Estimated by a model fitted to DFT

{"compound": "W (110) (Im-3m) grown on cubic SrTe (100)", "method": "ML-estimated r2SCAN+rVV10", "remark": "this method failed a lab check: work of separation", "separation work [J m⁻²]": 1.2}
{"compound": "orthorhombic K2PtS2 (011) grown on orthorhombic AlInN2 (100) [wurtzite (11-20)]", "method": "ML-estimated r2SCAN+rVV10", "separation work [J m⁻²]": 0.66}
{"compound": "cubic ScAs (100) grown on tetragonal Ta2B (001)", "method": "ML-estimated r2SCAN+rVV10", "separation work [J m⁻²]": 2.52}
{"compound": "Pnma TlAgTe(001) on Pnma PbCl2(001)", "method": "ML-estimated r2SCAN+rVV10", "separation work [J m⁻²]": 0.23}
{"compound": "cubic Cu3Au (111) grown on tetragonal HgCdTe2 (100) [zincblende (110)]", "method": "ML-estimated r2SCAN+rVV10", "remark": "this method failed a lab check: work of separation", "separation work [J m⁻²]": 1.17}
{"compound": "Co(0001) on LiYF4(101) (scheelite structure)", "method": "ML-estimated r2SCAN+rVV10", "remark": "this method failed a lab check: a work of adhesion's change between two substrates", "ideal work of separation (W_sep) [J m⁻²]": 0.48}
{"compound": "Im-3 IrP3(100) on Pnma CaSnO3(010)", "method": "ML-estimated r2SCAN+rVV10", "separation work [J m⁻²]": 1.38}
{"compound": "hexagonal AlB2 (0001) grown on tetragonal ZnGeP2 (101)", "method": "ML-estimated r2SCAN+rVV10", "remark": "this method failed a lab check: work of separation", "separation work [J m⁻²]": 1.54}
{"compound": "B-terminated MgB2 (0001) with a Zr (0001) overlayer", "method": "ML-estimated r2SCAN+rVV10", "remark": "this method has passed no lab check, and failed one on pairs that react", "ideal work of separation (W_sep) [J m⁻²]": 7.59}
{"compound": "La(001) on NaF(001) (rock salt structure)", "method": "ML-estimated r2SCAN+rVV10", "remark": "this method failed a lab check: a work of adhesion's change between two substrates", "ideal work of separation (W_sep) [J m⁻²]": 0.36}
{"compound": "cubic TaIr3 (100) grown on cubic Co2MnSi (110)", "method": "ML-estimated r2SCAN+rVV10", "separation work [J m⁻²]": 5.21}
{"compound": "baddeleyite-type HfO2 (111) with an Au (111) overlayer", "method": "ML-estimated r2SCAN+rVV10", "remark": "this method failed a lab check: a work of adhesion's change between two substrates", "ideal work of separation (W_sep) [J m⁻²]": 0.68}
{"compound": "cubic LaMg (100) grown on rhombohedral MgAl2Se4 (0001)", "method": "ML-estimated r2SCAN+rVV10", "remark": "this method failed a lab check: work of separation", "separation work [J m⁻²]": 0.66}
{"compound": "tetragonal NbGa3 (112) grown on cubic Au (111)", "method": "ML-estimated r2SCAN+rVV10", "separation work [J m⁻²]": 2.4}
{"compound": "cubic ZrRh3 (100) grown on cubic Co2FeSi (100)", "method": "ML-estimated r2SCAN+rVV10", "separation work [J m⁻²]": 6.25}
{"compound": "monoclinic MoO2 (100) grown on cubic RbCaF3 (110)", "method": "ML-estimated r2SCAN+rVV10", "remark": "this method failed a lab check: work of separation", "separation work [J m⁻²]": 1.56}
{"compound": "Pt-terminated PtCoO2 (0001) with a K (110) overlayer", "method": "ML-estimated r2SCAN+rVV10", "remark": "this method has passed no lab check, and failed one on pairs that react", "ideal work of separation (W_sep) [J m⁻²]": 1.79}
{"compound": "I4/mcm Mo5Si3(110) on Cmcm CrB(111)", "method": "ML-estimated r2SCAN+rVV10", "separation work [J m⁻²]": 4.71}
{"compound": "hexagonal ScB2 (11-20) grown on cubic Pd (110)", "method": "ML-estimated r2SCAN+rVV10", "separation work [J m⁻²]": 4.4}
{"compound": "monoclinic CoGe (001) grown on cubic Mg2Ge (110)", "method": "ML-estimated r2SCAN+rVV10", "remark": "this method failed a lab check: work of separation", "separation work [J m⁻²]": 2.24}
{"compound": "tetragonal MoO2 (101) grown on tetragonal La2Pd2O5 (110)", "method": "ML-estimated r2SCAN+rVV10", "remark": "this method failed a lab check: work of separation", "separation work [J m⁻²]": 1.92}
{"compound": "cubic LaRh2 (100) grown on orthorhombic ZrSi (010)", "method": "ML-estimated r2SCAN+rVV10", "separation work [J m⁻²]": 3.72}
{"compound": "cubic CaF2 (110) grown on cubic ScAuSn (110)", "method": "ML-estimated r2SCAN+rVV10", "separation work [J m⁻²]": 0.95}
{"compound": "tetragonal TmOI (001) grown on tetragonal AlGaAs2 (100) [zincblende (110)]", "method": "ML-estimated r2SCAN+rVV10", "separation work [J m⁻²]": 0.28}
{"compound": "tetragonal MnAl (001) grown on hexagonal NiAs (10-11)", "method": "ML-estimated r2SCAN+rVV10", "separation work [J m⁻²]": 3.35}
{"compound": "tetragonal TiAl (001) grown on cubic IrP3 (100)", "method": "ML-estimated r2SCAN+rVV10", "remark": "this method failed a lab check: work of separation", "separation work [J m⁻²]": 4.91}
{"compound": "orthorhombic FeB (110) grown on cubic MnO (100)", "method": "ML-estimated r2SCAN+rVV10", "remark": "this method failed a lab check: work of separation", "separation work [J m⁻²]": 1.57}
{"compound": "cubic YAg (100) grown on orthorhombic Pd7Se4 (100)", "method": "ML-estimated r2SCAN+rVV10", "separation work [J m⁻²]": 4.23}
{"compound": "Fm-3m Ag(111) on Pmmn Cu3Al(100)", "method": "ML-estimated r2SCAN+rVV10", "separation work [J m⁻²]": 2.41}
{"compound": "SrO (110) with a Sr (111) overlayer", "method": "ML-estimated r2SCAN+rVV10", "remark": "this method failed a lab check: a work of adhesion's change between two substrates", "ideal work of separation (W_sep) [J m⁻²]": 1.12}
{"compound": "RuSi (110) with a CoAl (110) overlayer", "method": "ML-estimated r2SCAN+rVV10", "remark": "this method has passed no lab check, and failed one on pairs that react", "ideal work of separation (W_sep) [J m⁻²]": 4.22}
{"compound": "Fm-3m Rh2P(110) on P63/mmc AuSn(0001)", "method": "ML-estimated r2SCAN+rVV10", "separation work [J m⁻²]": 2.39}